Machine-learning estimates, not calculations

film of Mo (100) [Im-3m] on Nb₂B₃ (111) [Cmcm] by ML-estimated r2SCAN+rVV10 => work of separation (WoS) 4.6 J/m²
Ca (001)/GeO₂ (110) (rutile structure) stack by ML-estimated r2SCAN+rVV10 (remark: this method failed a lab check: a work of adhesion's change between two substrates) => interfacial cleavage energy 2.6 J/m²
P63/mmc Ti2AlC(0001) on P2/c LuTaO4(010) by ML-estimated r2SCAN+rVV10 (remark: this method failed a lab check: work of separation) => work of separation (WoS) 2.1 J/m²
Mo (110)/Ta₂Si (112) (CuAl2 structure) stack by ML-estimated r2SCAN+rVV10 (remark: this method has passed no lab check, and failed one on pairs that react) => interfacial cleavage energy 4.6 J/m²
Fm-3m CdF2(110) on Fdd2 Au2O3(110) by ML-estimated r2SCAN+rVV10 => work of separation (WoS) 1.6 J/m²
film of OsAl₂ (001) [I4/mmm] on TlInTe₂ (211) [I4/mcm] by ML-estimated r2SCAN+rVV10 => work of separation (WoS) 1.1 J/m²
Pm-3m LaCd(100) on Fm-3m TbN(100) by ML-estimated r2SCAN+rVV10 (remark: this method failed a lab check: work of separation) => work of separation (WoS) 1.8 J/m²
Cu₃Au (111)/NaF (110) (rock salt structure) stack by ML-estimated r2SCAN+rVV10 (remark: this method failed a lab check: a work of adhesion's change between two substrates) => interfacial cleavage energy 0.6 J/m²
film of AuSn (0001) [P6₃/mmc] on Nb₃Te (111) [Pm-3n] by ML-estimated r2SCAN+rVV10 => work of separation (WoS) 3.4 J/m²
film of YbHg (110) [Pm-3m] on WTe₂ (001) [Pmn2₁] by ML-estimated r2SCAN+rVV10 => work of separation (WoS) 1.1 J/m²
Fd-3m YRh2(111) on R-3m B6As(0001) by ML-estimated r2SCAN+rVV10 (remark: this method failed a lab check: work of separation) => work of separation (WoS) 3.6 J/m²
film of RbIO₃ (11-20) [R3m] on YPO₄ (100) [I4₁/amd] by ML-estimated r2SCAN+rVV10 => work of separation (WoS) 1 J/m²
Al₃Sc (111)/YAlO₃ (100) (orthorhombic perovskite structure) stack by ML-estimated r2SCAN+rVV10 (remark: this method failed a lab check: a work of adhesion's change between two substrates) => interfacial cleavage energy 1.5 J/m²
film of V₃Si (110) [Pm-3n] on SiO₂ (01-11) [P3₂21] by ML-estimated r2SCAN+rVV10 (remark: this method failed a lab check: work of separation) => work of separation (WoS) 2.8 J/m²
film of Sn (110) [I4₁/amd] on SrHg (111) [Pm-3m] by ML-estimated r2SCAN+rVV10 => work of separation (WoS) 1.6 J/m²
film of NbIr (110) [P4/mmm] on Ge (100) [Fd-3m] by ML-estimated r2SCAN+rVV10 (remark: this method failed a lab check: work of separation) => work of separation (WoS) 4.2 J/m²
film of TaAs₂ (10-1) [C2/m] on NbAs (001) [I4₁md] by ML-estimated r2SCAN+rVV10 => work of separation (WoS) 3.3 J/m²
film of Fe₄N (100) [Pm-3m] on PtSi (100) [Pnma] by ML-estimated r2SCAN+rVV10 => work of separation (WoS) 4 J/m²
P63/mmc ScTe(10-13) on P-3m1 La2O2S(0001) by ML-estimated r2SCAN+rVV10 (remark: this method failed a lab check: work of separation) => work of separation (WoS) 1.4 J/m²
Fm-3m TiN(100) on I4/mmm ZrH2(101) by ML-estimated r2SCAN+rVV10 => work of separation (WoS) 1.9 J/m²
I4/mmm Mn2Au(001) on P-3m1 SrMg2Sb2(0001) by ML-estimated r2SCAN+rVV10 (remark: this method failed a lab check: work of separation) => work of separation (WoS) 1.6 J/m²
film of Ta₂AlC (0001) [P6₃/mmc] on GaP (110) [F-43m] by ML-estimated r2SCAN+rVV10 (remark: this method failed a lab check: work of separation) => work of separation (WoS) 3.4 J/m²
La(001) on ZrO2(−111) (baddeleyite structure) by ML-estimated r2SCAN+rVV10 (remark: this method failed a lab check: a work of adhesion's change between two substrates) => interfacial cleavage energy 1.5 J/m²
Pb(111) on LaInO3(001) (orthorhombic perovskite structure) by ML-estimated r2SCAN+rVV10 (remark: this method failed a lab check: a work of adhesion's change between two substrates) => interfacial cleavage energy 0.7 J/m²
film of Cr₂O₃ (01-12) [R-3c] on HfO₂ (010) [Pbca] by ML-estimated r2SCAN+rVV10 => work of separation (WoS) 3 J/m²
Pd (111)/Mo-ended Mo₃Si (001) (A15 structure) stack by ML-estimated r2SCAN+rVV10 (remark: this method has passed no lab check, and failed one on pairs that react) => interfacial cleavage energy 4.2 J/m²
film of GaAs (110) [F-43m] on Ge (111) [Fd-3m] by ML-estimated r2SCAN+rVV10 => work of separation (WoS) 1.3 J/m²
film of LaMg₃ (100) [Fm-3m] on Ag (100) [Fm-3m] by ML-estimated r2SCAN+rVV10 => work of separation (WoS) 2 J/m²
film of ZrNi₃ (10-10) [P6₃/mmc] on ScGe (111) [Cmcm] by ML-estimated r2SCAN+rVV10 => work of separation (WoS) 3.3 J/m²
film of MnIr (110) [P4/mmm] on CaCd₂As₂ (0001) [P-3m1] by ML-estimated r2SCAN+rVV10 (remark: this method failed a lab check: work of separation) => work of separation (WoS) 2.1 J/m²
film of TiAl (001) [P4/mmm] on YSi₂ (10-11) [P6/mmm] by ML-estimated r2SCAN+rVV10 => work of separation (WoS) 3.4 J/m²
film of Ru (0001) [P6₃/mmc] on Ti (10-11) [P6₃/mmc] by ML-estimated r2SCAN+rVV10 => work of separation (WoS) 5.5 J/m²